Neural-network predictions for known or invented materials:

Q: What does ML-r²SCAN give for the a-SiO2–Ir3Mg interface (remark: a learned potential made the glass)?
A: The unrelaxed work of separation is 1.31 J/m².